Predictions of a model fitted to DFT for materials that may not exist (not first-principles results).

With ML-DFT (r2SCAN), we obtain for tetragonal ordered Ba₁.₈Sr₁.₂Au₁₁ [No. 91] a max. plasma freq. of 3.89 eV. Calculations on V4MoMn3 [P4/mmm] with ML-DFT (r2SCAN) yield a max. plasma freq. of 3.85 eV.